Predictions of a model fitted to DFT for materials that may not exist (not simulated directly):

Calculations on a Se antisite on the Ni site (Se_Ni) in Ni3Na2Rb4Se9 in No. 12 (optimal growth conditions for forming the defect) with ML-r2SCAN+rVV10 with HSE06 band edges (remark: further charges may be stable) yield a ΔHf (EF = E_VBM + Eg/2) of 0.80 eV.
With ML-r2SCAN+rVV10 with HSE06 band edges, we obtain for In on Ca's site in CaB2S4 in Pbcn (in the growth that favours it most) (remark: further charges may be stable) a ΔHf (EF = E_VBM + Eg/2) of 1.01 eV.
Calculations on Ni on O's site in MgCdO2 in Cm (in the growth that favours it most) with ML-r2SCAN with HSE06 band edges (remark: further charges may be stable) yield a ΔHf (EF = E_VBM + Eg/2) of 2.32 eV.
With ML-r2SCAN with HSE06 band edges, we obtain for La on Sr's site in Sr3BN3 in P4/mmm (in the growth that favours it most) (remark: further charges may be stable) a ΔHf (EF = E_VBM + Eg/2) of -0.42 eV.